None of the values below was calculated or measured; each is a machine-learned estimate of what the named method would yield. Some random noise has been added.

Note on the Sc-P pair (Sc$_{Si}$–P$_{Ge}$) in zinc-blende SiGe (F$\bar{4}$3m, cubic, an ordered alloy): binding energy of the complex for neutral defects (isolated defects minus complex) with estimated HSE06 hybrid DFT is 1.7 eV.
Based on estimated HSE06 hybrid DFT, the pairing energy for neutral pair from neutral constituents (positive means attraction) for vanadium in an interstitial position complexed with rhenium on the germanium site in zinc-blende Si0.5Ge0.5 (an ordered alloy) is estimated at 2.13 eV.
For one platinum atom in an interstitial position bound to a vacancy with three Be on neighbouring lattice sites in diamond cubic Si (Fd-3m), we find the estimated HSE06 hybrid DFT trapping energy (energy released when the neutral cluster binds one more neutral interstitial) to be 3.8 eV.
In estimated HSE06 hybrid DFT, the interstitial trapping energy associated with a single zirconium interstitial bound to the vacancy-dopant cluster CV in Ge (remark: all defects neutral) is about 4.7 eV.
With estimated HSE06 hybrid DFT, the binding energy (positive if they attract) (between neutral defects) for the Fe interstitial adjacent to the Mn interstitial in diamond-cubic germanium (Fd-3m) is about 2.4 eV.
Within the estimated HSE06 hybrid DFT approximation, the binding energy of the complex (neutral defects, positive = bound) for Sc on Si's site next to interstitial Zr in diamond cubic Si (Fd-3m) takes the value 2.3 eV.
The table lists the estimated HSE06 hybrid DFT pairing energy (positive if bound) for neutral defects for Fe on Ge's site next to interstitial Mo in diamond-cubic Ge (Fd-3m) as 2.47 eV.
